Estimated by a model fitted to DFT

4H-silicon carbide, chlorine–silicon complex (Cl(C)–Si(i))
functional: ML-estimated hybrid DFT (HSE06)
binding energy (energy released on pairing) for Cl(C)^{0} + Si(i)^{0} -> (Cl(C)-Si(i))^{0}: 3.33 eV

HfO2 (hafnium oxide) in Pca21, lutetium–vacancy complex (Lu(Hf)–V(Hf))
functional: surrogate hybrid DFT (HSE06)
binding energy (energy released on pairing) for Lu(Hf)^{-1} + V(Hf)^{-4} -> (Lu(Hf)-V(Hf))^{-5}: -0.48 eV

α-Al2O3 in R-3c, As on Al's site next to Br on O's site
functional: estimated hybrid DFT (HSE06)
remark: shallow levels aren't counted
charge-state transition level (−1/+1) under the CBM: 2.72 eV

α-quartz SiO2 in P3221, P on Si's site next to interstitial N
functional: surrogate hybrid DFT (HSE06)
remark: shallow levels aren't counted
charge-state transition level (+2/+3) referenced to the VBM: 0.12 eV